SrMg2O3 in Immm, (105) surface by ML-r2SCAN meta-GGA => ionisation energy 4.39 eV
La6CrO12 in R-3, No. 148, (10-14) facet by ML-r2SCAN meta-GGA => ionisation energy 5.17 eV
MnSO3 in R32, No. 155, (01-12) facet by ML-r2SCAN+U => ionisation energy 6.17 eV
MgBe2Zn6Cd3Te12 in I-4m2, No. 119, (103) facet by ML-r2SCAN meta-GGA => ionisation energy 5.46 eV
RaPbTiPoO6 in C2/c, (101) surface by ML-r2SCAN meta-GGA => ionisation energy 5.11 eV
Ba2Hg(BO3)2 in C2/c, No. 15, (31-1) facet by ML-r2SCAN meta-GGA => ionisation energy 4.94 eV
Ca2AsN3 in Cmce, No. 64, (110) facet by ML-r2SCAN meta-GGA => ionisation energy 4.20 eV
CsGaTe2 in C2/m, No. 12, (13-1) facet by ML-r2SCAN+rVV10 => ionisation energy 4.51 eV
LiY2AlO6 in P21/c, (100) surface by ML-r2SCAN meta-GGA => ionisation energy 5.54 eV
Th5SnO12 in Pca21, (120) surface by ML-r2SCAN meta-GGA => ionisation energy 5.98 eV
BaGeO3 in C2/c, No. 15, (10-1) facet by ML-r2SCAN meta-GGA => ionisation energy 6.24 eV
RbC4O3N2H4Br in P21/c, (001) surface by ML-r2SCAN meta-GGA => ionisation energy 6.19 eV